{"compound": "Ti2ZnNi8", "space_group": "C2/m", "method": "ML-DFT-r2SCAN", "interband contribution to ε_2 at 3 eV": 20}
{"compound": "AcB2", "space_group": "I-42d", "method": "ML-DFT-r2SCAN", "interband contribution to ε_2 at 3 eV": 9}
{"compound": "Ga10CuNi5Ir2Pd8", "space_group": "P3m1", "method": "ML-DFT-r2SCAN", "interband contribution to ε_2 at 3 eV": 10}
{"compound": "Y3Sn4Bi", "space_group": "I4/mcm", "method": "ML-DFT-r2SCAN", "interband contribution to ε_2 at 3 eV": 16}